# Properties predicted by machine learning for possibly hypothetical materials (not calculations)

Hf<sub>9</sub>NiAg<sub>2</sub>Te<sub>6</sub>Se<sub>12</sub> [P6<sub>3</sub>mc], Mg at an interstitial site (Mg<sub>i</sub>)
functional: an ML model of the study of a defect (r²SCAN, against HSE06's band edges)
remark: further charges may be stable
defect formation energy at mid-gap under the most favorable growth conditions: 0.91 eV

La2Pd [Cmc21]
functional: ML-r2SCAN
plasma energy ħω_p: 2.34 eV

NaBa<sub>3</sub>Cu<sub>5</sub>Ag [P2<sub>1</sub>/m]
functional: ML-r2SCAN
plasma energy ħω_p: 2.93 eV

In dissolved in Ag at 800 K
functional: ML-r2SCAN
ΔG<sub>seg</sub> (bulk → GB): -0.11 eV

NdCu₃Ni₄O₁₂ [No. 204]
functional: ML-r2SCAN
shear elastic modulus: 98 GPa

Tl(0001) in contact with AlF<sub>3</sub>(01−12) (rhombohedral trifluoride type)
functional: ML-r²SCAN+rVV10
remark: this method failed a lab check
W<sub>sep</sub>: 0.27 J/m2

BaMgGa2 [Cmcm]
functional: ML-r2SCAN
incompressibility: 37.2 GPa

Cu<sub>3</sub>Ni<sub>2</sub>TaO<sub>6</sub> [C2/m], neutral Ta vacancy (V<sub>Ta</sub>), Ta-rich
functional: ML-r²SCAN+U
formation energy: 10.61 eV

melt-quenched amorphous Zr-Sc-Si-Nb-O (cation ratio Zr:Sc:Si:Nb = 29:28:26:17)
functional: ML-r2SCAN
remark: a learned potential made the glass
static k value: 15.6

VSb<sub>2</sub> contact to Ge(111)
functional: ML-r2SCAN
interfacial energy: 0.77 J/m2

Rb3YSc2S6 [C2/m]
functional: ML-r2SCAN
hole effective mass: 0.83 m0

KNbSe [P2<sub>1</sub>/c]
functional: ML-HSE06
predicted bandgap energy: 0.11 eV

La<sub>2</sub>Sn<sub>5</sub> contact to AlGaN<sub>2</sub>(10-10)
functional: ML-r2SCAN
interfacial energy: 0.89 J/m2

(PaO<sub>2</sub>)<sub>2</sub>(C<sub>2</sub>O<sub>4</sub>)(OH)<sub>2</sub>·2H<sub>2</sub>O [P-1]
functional: ML-r²SCAN and r²SCAN+rVV10
static dielectric constant κ: 7.5

Ag(111) in contact with LiNbO<sub>3</sub>(11−20) (lithium niobate type)
functional: ML-r²SCAN+rVV10 with HSE06 band edges
Schottky barrier to the conduction band: 0.77 eV

RbLiPu<sub>2</sub>S<sub>4</sub>(131) surface [Cmcm]
functional: ML-r2SCAN
E<sub>surf</sub>: 0.57 J/m2

Ge<sub>2</sub>H<sub>7</sub>GdO<sub>8</sub>S [P-1]
functional: ML-r²SCAN+rVV10 and HSE06
static dielectric constant κ: 6.7

GdIn<sub>17</sub>As<sub>6</sub>Te<sub>17</sub>O [P1]
functional: ML-r²SCAN+rVV10
shear elastic modulus: 14.7 GPa

LaPd<sub>5</sub>CuSn(102) surface [P4/mmm]
functional: ML-RPBE
CH<sub>3</sub> adsorption energy using the revised PBE functional of Hammer, Hansen and Nørskov: 0.82 eV

Bi2O2S [C2/c], interstitial O, in the growth that favours it most
functional: ML-r²SCAN+rVV10 with HSE06 band edges
remark: further charges may be stable
formation energy with the Fermi level at midgap: 1.03 eV

amorphous tungsten-barium (57 at.% W and 43 at.% Ba)
functional: ML-r2SCAN
remark: a learned potential made the glass
formation energy: 0.31 eV atom⁻¹

Ir<sub>3</sub>AlC<sub>2</sub> [P6<sub>3</sub>/mmc]
functional: ML-r²SCAN, quasi-harmonic to first order
average linear CTE at 300 K (r2SCAN): 7.1 10⁻⁶/K

melt-quenched amorphous Mg-Si-Sc-O (cation ratio Mg:Si:Sc = 64:28:8)
functional: ML-r2SCAN
remark: a learned potential made the glass
predicted E<sub>g</sub> (with band tails): 4.07 eV

Ca<sub>2</sub>CuAsN [P2<sub>1</sub>/m]
functional: ML-r2SCAN
predicted bandgap energy: 0.00 eV

interface between a-Nb<sub>0.8</sub>Ga<sub>0.2</sub>O<sub>1.89</sub>Ge<sub>0.21</sub> and 4H-SiC
functional: ML-r²SCAN with hybrid band edges
remark: a learned potential made the glass; this method failed a lab check
conduction-band offset ΔE<sub>c</sub> (Nb<sub>0.8</sub>Ga<sub>0.2</sub>O<sub>1.89</sub>Ge<sub>0.21</sub> minus 4H-SiC): -0.17 eV

CuAl<sub>2</sub> contact to Ge(100)
functional: ML-r²SCAN with HSE06 band edges
remark: this method failed a lab check
Schottky barrier to the conduction band: 0.57 eV

P-1 HfZrO4(110) [baddeleyite (110)] on F-43m AgI(110), fit 3
functional: ML-r²SCAN+rVV10
remark: this method failed a lab check
W<sub>sep</sub>: 0.51 J/m2

Ca2HoAl16Cr4Au16 [I4/mmm], (112) surface
functional: ML-r2SCAN
E<sub>surf</sub>: 1.20 J/m2

Ta3PoI7 [Pnnm]
functional: ML-r²SCAN+rVV10
remark: without LO-TO splitting
top zone-centre optical mode: 227 cm-1

melt-quenched amorphous Al<sub>24.3</sub>Ca<sub>10.6</sub>Ge<sub>7.7</sub>O<sub>47.7</sub>N<sub>9.8</sub>
functional: ML-r²SCAN+rVV10
remark: a learned potential made the glass
volumetric mass density: 3.35 g cm⁻³

amorphous SiO<sub>2</sub>/HfO<sub>2</sub> interface modified by an oxide layer of 75 at.% Nb and 25 at.% Li on a cation basis
functional: ML-r2SCAN
remark: a learned potential made the glass; this method failed a lab check; the HfO2 is largely crystalline
shift in threshold voltage: -0.434 V

amorphous hafnium-iron-cobalt-boron (30 at.% Hf, 29 at.% Fe, 20 at.% Co and 21 at.% B)
functional: ML-r2SCAN
remark: a learned potential made the glass; the modulus is about 15% above a fully relaxed glass's
E: 148 GPa